These calculated values have been blurred a little, so none is exact

Formula & Symmetry & System & Functional & Remark & Result \\
\hline
4H-SiC & - & complex of Mg substituting for Si and a C interstitial & approximate HSE06 & Mg_Si–C_i can rearrange into a lower defect & 0/-1 level below the conduction band minimum 1.25 eV \\
wurtzite GaN & P63mc & nearest-neighbour configuration of Ge on the Ga sublattice and Ge occupying one Ga site & approximate HSE06 & - & binding energy when E_F lies at the conduction band's bottom -0.4 eV \\
zinc-blende GaP & F-43m & complex of Cd replacing a Ga atom and a Mg atom occupying a Ga site & approximate HSE06 & - & pair binding energy for a Fermi level at the conduction band's bottom -0.37 eV \\
2H-AlN & - & Be at a site normally held by Al paired with B at a site normally held by Al at nearest-neighbour distance & approximate HSE06 & - & binding energy (positive if they attract) (between neutral defects) 0.33 eV \\
α-Al2O3 & - & complex of substitutional Mg on the Al site and the C_Al substitutional defect at nearest-neighbour separation & approximate HSE06 & - & E(+3/+2) − E_VBM -0.46 eV \\
m-HfO2 & - & Sc on Hf's site next to Y on Hf's site & approximate HSE06 & the host may rearrange around Sc_Hf–Y_Hf(+2); the host may rearrange around Sc_Hf–Y_Hf(+1) & transition level above valence band (+2/+1) 0.34 eV \\
β-Ga2O3 & - & Ge_Ga substitutional defect and substitutional Ge on the Ga site on neighbouring sites & approximate HSE06 & - & binding energy for all-neutral constituents -0.62 eV \\
Y2O3 & Ia-3 & Be(Y) diffusing via V(Y) in charge state -4, bixbyite & approximate r2SCAN & The guest and the vacancy have formal charges of one sign, so they may repel, and be kept together only by the definition & migration enthalpy (in all three dimensions) 2.94 eV \\
rock-salt MgO & - & N-on-O substitution immediately neighbouring a single Na atom replacing Mg & approximate HSE06 & N_O–Na_Mg(+4) may not be converged & transition level above valence band (+4/+3) 0.38 eV \\
diamond-cubic silicon & - & migration of the vanadium interstitial, neutral, unpaired electrons: 1 & approximate DFT-r2SCAN & If the spin changes on the way, to 5 unpaired electrons, the barrier in r2SCAN could be as low as 1.18 eV; In HSE06 the form with 5 unpaired electrons is 0.09 eV lower, and its own barrier is 1.00 eV; If the spin changes on the way, to 3 unpaired electrons, the barrier in r2SCAN could be as low as 1.38 eV; If the spin changes on the way, to 3 unpaired electrons, the barrier in HSE06 could be as low as 1.12 eV & barrier to long-range migration in three dimensions 1.54 eV \\
α-quartz SiO2 & - & Ge on Si's site next to a vacancy of Si & approximate HSE06 & a lower state of Ge_Si–v_Si(+1) may be missing; Ge_Si–v_Si can rearrange into a lower defect & defect-pair binding energy for Ge_Si(0) + v_Si(0) + h⁺ → Ge_Si–v_Si(+1) 2.18 eV \\
Si2N2O & Cmc21 & N-site As with an adjacent N vacancy in the +1 charge state, orthorhombic & approximate r2SCAN & The program warned of excitonic_instability at the lowest form or on the highest hop, so an electronic state may not be the lowest; At the highest saddle the closed shell isn't the lowest electronic state & migration enthalpy (along [0 0 1]) 4.29 eV \\
CaF2 & Fm-3m & Ti_int carrying total charge +2, fluorite-type, unpaired electrons: 2 & approximate r2SCAN & - & rate-limiting migration barrier (in all three dimensions) 3.48 eV \\
YOF & R-3m & Sb migration by the interstitial mechanism, rhombohedral, charge +5 & approximate r2SCAN & r2SCAN's barrier changed by +0.55 eV from the smaller supercell to the larger, so it may not be converged in the cell's size; In r2SCAN a form with the displaced host atom further from the guest, or the host further rearranged, lies up to 0.5 eV below the lowest compact form; In r2SCAN the search met a form with two or more host atoms on other elements' sites, 2.2 eV under the path's top; The r2SCAN search in 96 sites also met a path whose top is at only about 1.3 eV; The lowest form's or the saddle's largest moves, in the smaller cell and then in HSE06, add up to over 0.8 Å, so HSE06's value is less sure & activation energy for migration (within the (0 0 1) plane) 2.15 eV \\
tetragonal GeO2 & - & Al_Ge-Ga_Ge complex & approximate HSE06 & - & reaction energy gain for Al_Ge(0) + Ga_Ge(0) → Al_Ge–Ga_Ge(0) -0.04 eV \\
InGaZnO4 & P2/m & nearest-neighbor pair of a H atom at an interstitial site and a vacancy on the In site, an ordered alloy & approximate HSE06 & - & binding energy (positive if they attract) (v_In(-3) + H_i(+1) → v_In–H_i(-2)) 2.09 eV \\
Hf0.5Zr0.5O2 in hafnia's polar orthorhombic form, with Hf and Zr in alternate (001) planes & - & nearest-neighbor pair of W substituting for Hf and a La_Hf substitution & approximate HSE06 & some electrons of La_Hf–W_Hf(-4) may be the host's own & thermodynamic charge transition level (-2/-4) from the valence band 5.55 eV \\
C & Fd-3m & As-on-C substitution and one As atom in place of a host C atom side by side & approximate HSE06 & As_C–As_C(0) has rearranged away from the named sites; the host may rearrange around As_C–As_C(0); As_C–As_C(0) may not be converged & transition level above valence band (+2/0) 3.11 eV \\
bixbyite In2O3 & - & F_i-H_i pair & approximate HSE06 & - & transition level above valence band (+1/0) 0.46 eV \\
zinc-blende ZnS & - & As interstitial, q = -1 & approximate r2SCAN & - & diffusion barrier (in all three dimensions) 0.6 eV \\
WSe2 & P63/mmc & Cr_int^+1, bulk 2H, unpaired electrons: 5 & approximate HSE06 & - & rate-limiting migration barrier (within the (0 0 1) plane) 0.98 eV \\
monoclinic ZrO2 & - & Sr-on-Zr substitution and the O monovacancy on neighbouring sites & approximate HSE06 & the host may rearrange around Sr_Zr–v_O(+2) & E_C − ε(+2/0) 4.12 eV \\
tetragonal rutile SnO2 & - & substitutional Zn on the Sn site as a nearest neighbour of Zn substituting for Sn & approximate HSE06 & the host may rearrange around Zn_Sn–Zn_Sn(-2) & transition level for -2/-3 relative to the VBM 2.05 eV \\
B4 ZnO & - & Cu on Zn's site next to F on O's site & approximate HSE06 & - & E_B (neutral) 0.29 eV \\